Surrogate-model predictions

With ML-r²SCAN+rVV10, we obtain for palladium (100) on a silver hexafluorotantalate (001) substrate (remark: this method failed a lab check: work of separation) a work of separation of 0.9 J/m².
With ML-r²SCAN+rVV10, we obtain for I4/mcm Ta2Si(112) on P4/mmm NbRu(101) a work of separation of 4.48 J/m².
Calculations on Zr3Si (100) on a Sr2ZnN2 (001) substrate with ML-r²SCAN+rVV10 (remark: this method failed a lab check: work of separation) yield a work of separation of 2.44 J/m².
With ML-r²SCAN+rVV10, we obtain for Fdd2 PdF4(100) on Fm-3m LiBr(100) a work of separation of 0.9 J/m².
Calculations on Fm-3m LaTe(100) on C2/m NbAs2(10-1) with ML-r²SCAN+rVV10 yield a work of separation of 1.56 J/m².
With ML-r²SCAN+rVV10, we obtain for Pm-3n V3Si(110) on Fm-3m K2Te(110) (remark: this method failed a lab check: work of separation) a work of separation of 0.95 J/m².
Calculations on P-4m2 AlInAs2(100) [zincblende (110)] on P-4m2 InGaP2(100) [zincblende (110)] with ML-r²SCAN+rVV10 yield a work of separation of 1.95 J/m².
Calculations on copper (111) on an iron diselenide (001) substrate with ML-r²SCAN+rVV10 (remark: this method failed a lab check: work of separation) yield a work of separation of 1.93 J/m².
Calculations on InSiTe3 (0001) on an AgScSe2 (0001) substrate with ML-r²SCAN+rVV10 yield a work of separation of 0.74 J/m².
Calculations on YbPd (111) on a niobium diarsenide (001) substrate with ML-r²SCAN+rVV10 yield a work of separation of 3 J/m².
With ML-r²SCAN+rVV10, we obtain for zirconium monotelluride (10-10) on a lanthanum tantalate (100) substrate (remark: this method failed a lab check: work of separation) a work of separation of 0.48 J/m².
With ML-r²SCAN+rVV10, we obtain for hafnium diselenide (0001) on a BiCuS2 (001) substrate a work of separation of 0.32 J/m².
With ML-r²SCAN+rVV10, we obtain for Ti3O (0001) on a LaMg2 (100) substrate a work of separation of 2.66 J/m².
Calculations on the palladium (001)/strontium stannate (001) interface with ML-r²SCAN+rVV10 (remark: this method failed a lab check: a work of adhesion's change between two substrates) yield a work of separation of 1.76 J/m².
Calculations on LuPd (110) on an iron platinum (101) substrate with ML-r²SCAN+rVV10 yield a work of separation of 3.46 J/m².
Calculations on Pm-3n Mo3Ga(111) on Fm-3m Rh(111) with ML-r²SCAN+rVV10 yield a work of separation of 5.2 J/m².
With ML-r²SCAN+rVV10, we obtain for yttrium hexaboride (111) on an indium fluoride (01-12) substrate (remark: this method failed a lab check: work of separation) a work of separation of 1.04 J/m².
With ML-r²SCAN+rVV10, we obtain for Nb5Ge3 (211) on a Hf2N2S (01-11) substrate (remark: this method failed a lab check: work of separation) a work of separation of 1.9 J/m².
Calculations on sodium phosphide (10-10) on a strontium orthovanadate (0001) substrate with ML-r²SCAN+rVV10 yield a work of separation of 0.71 J/m².
With ML-r²SCAN+rVV10, we obtain for MgPd (100) on a Sr2SnS4 (100) substrate (remark: this method failed a lab check: work of separation) a work of separation of 1.11 J/m².
With ML-r²SCAN+rVV10, we obtain for LuMg (110) on a magnesium stannide (110) substrate (remark: this method failed a lab check: work of separation) a work of separation of 1.65 J/m².
With ML-r²SCAN+rVV10, we obtain for P-6m2 WN(0001) on P213 PtAl(100) a work of separation of 4.37 J/m².
With ML-r²SCAN+rVV10, we obtain for P6/mmm TaB2(10-11) on Im-3m Na(100) a work of separation of 1.04 J/m².
Calculations on nickel germanide (101) on a silicon diselenide (010) substrate with ML-r²SCAN+rVV10 (remark: this method failed a lab check: work of separation) yield a work of separation of 0.54 J/m².
Calculations on vanadium nitride (100) on a MgPd (111) substrate with ML-r²SCAN+rVV10 yield a work of separation of 1.77 J/m².
Calculations on Zr5Al3C (0001) on a strontium (0001) substrate with ML-r²SCAN+rVV10 yield a work of separation of 1.73 J/m².
Calculations on calcium cyanamide (11-20) on an Ag2GeS3 (100) substrate with ML-r²SCAN+rVV10 yield a work of separation of 0.5 J/m².
With ML-r²SCAN+rVV10, we obtain for dimolybdenum carbide (101) on a dititanium nitride (110) substrate a work of separation of 6.05 J/m².
With ML-r²SCAN+rVV10, we obtain for niobium arsenide (001) on a magnesium hydride (100) substrate (remark: this method failed a lab check: work of separation) a work of separation of 2.4 J/m².
With ML-r²SCAN+rVV10, we obtain for PaAs2 (001) on a trinickel phosphide (100) substrate a work of separation of 2.21 J/m².
Calculations on Nb3Al2C (110) on a HfRu (110) substrate with ML-r²SCAN+rVV10 yield a work of separation of 3.77 J/m².
With ML-r²SCAN+rVV10, we obtain for titanium aluminum carbide 312 (0001) on a cadmium telluride (111)A substrate (remark: this method failed a lab check: work of separation) a work of separation of 2.38 J/m².